Compound, Symmetry, Case, Theory, Remark, Result
Na2F5, "C2/c, #15", -, ML-HSE06, -, predicted bandgap 3.30 eV
Tl10Nb5Cl18F12, "Cm, #8", -, ML-r2SCAN+rVV10, -, hole effective mass 14.4 m0
CoMnSe2O8, "P2_1/m, #11", "(010) face, from the bulk band edges", ML-HSE06, -, ionisation energy 8.42 eV
amorphous SiAlBMgOx (Si:Al:B:Mg = 37:32:17:14), -, -, ML-r2SCAN+rVV10, a learned potential made the glass, E-modulus 81 GPa
crystalline NbTaC2 on amorphous HfO2, -, -, ML-r2SCAN, a learned potential made the glass, W_sep (unrelaxed) 1.80 J/m^2
In2Cu2Tl3Li3S10, "C2, #5", "In antisite on the Cu site, at the allowed chemical potentials that minimize its formation energy", ML-r2SCAN+rVV10 with HSE06 band edges, further charges may be stable, defect formation energy at mid-gap 0.27 eV
"Lu5Si3 on Si(111), with H segregation", -, -, ML-r2SCAN with HSE06 band edges, this method failed a lab check, n-type SBH 0.21 eV
OsNa2F7, "Fd-3m, #227", 300 K, ML-r2SCAN, -, κ_lat without phonon-isotope scattering 0.85 W m⁻¹ K⁻¹
TaHgAg2TeSe3, "Cm, #8", -, ML-HSE06 with spin–orbit coupling, -, average electron effective mass 0.67 m0
MoO2(010) covered by CoAl(110), -, -, ML-r2SCAN+rVV10, this method failed a lab check, W_sep 2.00 J/m^2
CdSb-type ZnAs(001) on cubic Li2S(111), -, -, ML-r2SCAN+rVV10, this method failed a lab check, W_sep 0.38 J/m^2
"SrHfO3/PbSn0.5Hf0.5O3 interface, pseudomorphic on CaSnO3(001)", -, -, an ML model of a dielectric-dependent hybrid with spin–orbit coupling, this method failed a lab check, conduction band offset of the second layer with respect to the first layer -2.01 eV
ordered Sr0.5Ba0.5TiN2, "P4mm, #99", 300 K, ML-r2SCAN, -, κ_lat without phonon-isotope scattering 7.5 W m⁻¹ K⁻¹
Sr-hardystonite (strontium zinc silicate), -, -, ML-r2SCAN, -, mean κ_lat at 300 K with no phonon–isotope scattering (r2SCAN phonon BTE) 2.51 W m⁻¹ K⁻¹
InYTeSe, "R3m, #160", "Y vacancy diffusion, ion charge: 1, path: the easiest", ML-HSE06 on a learned potential's paths, -, migration energy 1.46 eV
"amorphous In–Ge–Si–Te (16 at.% In, 5 at.% Ge, 32 at.% Si and 47 at.% Te)", -, -, ML-r2SCAN with HSE06's shift, a learned potential made the glass; this method failed a lab check, predicted Eg (Tauc) 0.84 eV
Nd3Si2Se8At, "C2/c, #15", -, ML-r2SCAN, without LO-TO splitting, maximum zone-center phonon frequency (no LO-TO splitting) 456 1/cm
"β-Ga1.5In0.5O3/β-In0.25Al0.75GaO3 interface, pseudomorphic on β-Ga2O3(−201)", -, -, an ML model of a dielectric-dependent hybrid with spin–orbit coupling, this method failed a lab check, valence band offset of the first layer with respect to the second layer 0.28 eV
Mg7Ta3Si21Mo5, "I4/mmm, #139", (110) face, ML-r2SCAN, -, surface energy σ 1.63 J/m^2
GaPa4NdSe5, "Pm-3m, #221", -, ML-r2SCAN, -, bulk elastic modulus 95 GPa
Zn2Fe3PtY3, "P-62m, #189", -, ML-r2SCAN, -, bulk elastic modulus 90 GPa
H5C11Cl2F, "R-3m, #166", -, ML-r2SCAN+rVV10, without LO-TO splitting, maximum zone-center phonon frequency (no LO-TO splitting) 2901 1/cm
amorphous ZrCu (atomic ratio Zr:Cu = 60:40), -, -, ML-r2SCAN, a learned potential made the glass; the modulus is about 15% above a fully relaxed glass's, E-modulus 72 GPa
Ag3Zn6ZrC2I3O11, "C2, #5", -, ML-r2SCAN+rVV10, -, bulk elastic modulus 51.2 GPa